{"compound": "amorphous Ge17Te76Se7", "method": "ML-r2SCAN+D3", "remark": "a learned potential made the glass", "predicted bandgap without tail states [eV]": 1.0}
{"compound": "amorphous Si0.57Al0.24Sc0.19O1.506N0.186", "method": "ML-HSE06 hybrid DFT", "remark": "a learned potential made the glass", "predicted bandgap with tail states [eV]": 4.8}